Machine-learning estimates for real and hypothetical materials (not first-principles results)

| Formula | Symmetry | System | Functional | Remark | Result |
|---|---|---|---|---|---|
| Al8 Co1 Ni4 Ti7 V28 | P4mm | - | ML-DFT (r2SCAN) | - | plasma frequency 2.04 eV |
| La1 Se2 Tl1 | R-3m | - | ML-r2SCAN and r2SCAN+rVV10 | - | static relative permittivity 20.5 |
| ML HfSe2 contacted by Ta2Se | - | - | ML-r2SCAN+rVV10 with HSE06 band edges | this method failed a lab check | Schottky barrier to the conduction band 0.18 eV |
| VO(PO4) | Pnma | - | ML-DFT (r2SCAN) | without LO-TO splitting | maximum zone-center phonon frequency (no LO-TO splitting) 1212 1/cm |
| Mo in the Ir matrix (T = 550 K) | - | - | ML-DFT (r2SCAN) | - | Gibbs free energy of grain boundary segregation -0.16 eV |
| H1 La1 O5 Sc1 Ta1 | P2_12_12_1 | missing O atom (v_O), at the chemical potential limit most favorable to the defect | ML-r2SCAN with HSE06 band edges | further charges may be stable | energy of defect formation with the Fermi level at the gap centre 0.11 eV |
| Cu1 La3 O1 | Cmcm | - | ML-DFT (r2SCAN) | - | modulus of rigidity (G) 21.3 GPa |
| B4 Bi2 O10 Sr1 | P-1 | - | ML-DFT (r2SCAN) | - | predicted E_g 4.08 eV |
| O9 S2 V2 | Cmmm | - | ML-DFT (r2SCAN) | - | formation energy from the elements -1.87 eV per atom |
| La4 O9 Y2 | P6_3cm | (11-20) face | ML-DFT (r2SCAN) | - | valence band maximum below the vacuum level 4.68 eV |
| cubic In2O3(100)/cubic GaP(110) | - | - | ML-r2SCAN+rVV10 with HSE06 band edges | - | ΔE_v (In2O3 relative to GaP) -2.12 eV |
| Ag1 Ba1 Ho1 Te3 | Cmcm | interstitial H atom (H_i) | an ML model of the study of a defect (r2SCAN+rVV10, against HSE06's band edges) | further charges may be stable | E_form (mid-gap Fermi level, growth conditions favoring the defect) 1.96 eV |
| W2C | Pnnm | (110) surface | an ML model of the study of adsorption in HSE06 (starting from r2SCAN's structures) | - | energy of fluorine adsorption with the Heyd–Scuseria–Ernzerhof (HSE06) functional -1.58 eV |
| LiNbO3-type MgSnO3 | - | Mg-site Ni (Ni_Mg) | ML-hybrid DFT (HSE06) | further charges may be stable | (+/0) CTL above the VBM 1.28 eV |
| AlP1−xSbx (x = 0.25)/In0.125Al0.0625Ga0.8125As0.4375P0.5625 heterojunction, (001) orientation, at the in-plane lattice constant of GaAs | - | - | ML-HSE06 + SOC | this method failed a lab check | ΔE_c (In0.125Al0.0625Ga0.8125As0.4375P0.5625 relative to AlP0.75Sb0.25) 0.35 eV |
| Au1 Ni3 Sc1 | R-3m | (0001) face | ML-DFT (r2SCAN) | - | surface energy 1.50 J/m^2 |